Surrogate-model predictions

## monoclinic zirconium(IV) oxide (P2_1/c), Be incorporated on the Zr sublattice paired with La incorporated on the Zr sublattice (Be_{Zr}–La_{Zr})
ML-HSE results
complex binding energy for neutral pair from neutral constituents (isolated defects minus complex): 1.79 eV

## ZrSiO4 (I41/amd), Be on Zr's site next to C on O's site
ML-HSE results
complex binding energy for EF = Ev + Eg/2 (isolated defects minus complex): 2.82 eV

## alpha-aluminum(III) oxide (R-3c), Fe incorporated on the Al sublattice paired with F in an interstitial position (Fe_{Al}–F_{i})
ML-predicted HSE results
complex binding energy for Fe_{Al}^+ + F_{i}^0 ⇌ (Fe_{Al}-F_{i})^+ (isolated defects minus complex): 0.59 eV

## germanium, single vacancy paired with Co in an interstitial position (V_{Ge}–Co_{i})
ML-predicted HSE results
complex binding energy for V_{Ge}^3- + Co_{i}^+ ⇌ (V_{Ge}-Co_{i})^2- (isolated defects minus complex): 1.62 eV